Machine-learning estimates for possibly hypothetical materials (not first-principles results)

crystal	functional	remark	formation energy per atom [eV per atom]
amorphous In58Ga26Sn16 oxide	ML-r2SCAN+rVV10	a learned potential made the glass	-1.8
non-crystalline Y₃₁.₂Zr₇.₃O₆₁.₅	ML-r2SCAN+rVV10	a learned potential made the glass	-3.8